Surrogate-model predictions for materials that may not exist.

HfPt3/AlAs (001) Schottky contact; ML-r2SCAN meta-GGA; interfacial energy 0.87 J m⁻²
Ni2Si on GaN(10-10); ML-r2SCAN meta-GGA; interfacial energy 1.81 J m⁻²
SrGe on CdTe(110); ML-r2SCAN meta-GGA; interfacial energy -0.94 J m⁻²
Mo5Si3 on GaAs(110); ML-r2SCAN meta-GGA; interfacial energy 1.61 J m⁻²
CuGa2 on diamond(110); ML-r2SCAN meta-GGA; interfacial energy 3.70 J m⁻²
ZrVSi/3C-SiC (110) Schottky contact; ML-r2SCAN meta-GGA; interfacial energy 2.10 J m⁻²
Zr3Au/Si (110) Schottky contact, with La segregation; ML-r2SCAN meta-GGA; interfacial energy -0.58 J m⁻²
Fe3Si/Si (110) Schottky contact, with Ga segregation; ML-r2SCAN meta-GGA; interfacial energy 1.89 J m⁻²
Hf/InAlP2 (001) Schottky contact; ML-r2SCAN meta-GGA; interfacial energy -0.99 J m⁻²
CaAl2/Ga2AsSb (001) Schottky contact; ML-r2SCAN meta-GGA; interfacial energy -0.16 J m⁻²
TiCu/β-Ga2O3 (001) Schottky contact; ML-r2SCAN meta-GGA; interfacial energy -2.91 J m⁻²
NbN/CdTe (110) Schottky contact; ML-r2SCAN meta-GGA; interfacial energy 0.55 J m⁻²
IrSi on α-Ga2O3(11-20); ML-r2SCAN meta-GGA; interfacial energy 0.10 J m⁻²
Ca5Sb3 on ZnO(10-10); ML-r2SCAN meta-GGA; interfacial energy -1.75 J m⁻²
PtTe/ZnO (0001) Schottky contact; ML-r2SCAN meta-GGA; interfacial energy 1.03 J m⁻²
Ti3SiC2 on CdZnTe2(110); ML-r2SCAN meta-GGA; interfacial energy -0.53 J m⁻²
V/Ga2AsSb (001) Schottky contact; ML-r2SCAN meta-GGA; interfacial energy 0.36 J m⁻²
PdAs2/AlGaAs2 (001) Schottky contact; ML-r2SCAN meta-GGA; interfacial energy 0.99 J m⁻²
InBi/Si (100) Schottky contact, with P segregation; ML-r2SCAN meta-GGA; interfacial energy 0.53 J m⁻²
NiP/Ge (100) Schottky contact; ML-r2SCAN meta-GGA; interfacial energy 1.09 J m⁻²
Ni2P/Ga2AsSb (110) Schottky contact; ML-r2SCAN meta-GGA; interfacial energy 0.72 J m⁻²
ScGa3 on AlN(0001); ML-r2SCAN meta-GGA; interfacial energy 1.42 J m⁻²
YCu5/AlN (000-1) Schottky contact; ML-r2SCAN meta-GGA; interfacial energy 1.50 J m⁻²
TiSi2/diamond (110) Schottky contact; ML-r2SCAN meta-GGA; interfacial energy 3.48 J m⁻²